Estimates, from a fitted model

Columns: ML-estimated band gap [eV]; ML-estimated Debye temperature Θ_D [K]; ML-estimated elastic modulus [GPa]
SrHf0.7Ti0.3O3 (Pm-3m) = 3.80 489 256
Be$_2$P$_2$Sr = 1.65 501 129
LiScSe$_2$ = 2.17 302 76
Ba0.99Hf0.01Nb2O6 = 3.47 412 150
BiOBr0.2I0.8 = 1.72 151 50
ClCrSe = 1.42 251 46.6
EuTe$_{0.98}$Se$_{0.02}$ = 2.13 188 58
Ca$_{0.5}$Al$_2$Ni$_{0.5}$O$_4$ = 4.37 609 152
Li$_2$PbS$_4$Si = 2.65 270 55
F$_{11}$Fe$_7$O$_5$ (C2, no. 5) = 3.07 446 112
O$_8$W$_3$Zn$_2$ = 1.81 415 202
Ga5C3N (P63/mmc) = 1.60 492 216
NdPSSe$_3$ = 2.21 213 44.4
Ca$_2$CoP$_{1.5}$As$_{0.5}$H$_8$O$_{12}$ = 3.91 462 70
Co$_{12}$EuO$_{19}$ = 0.81 563 230
BiBrO$_4$SbY = 2.19 296 92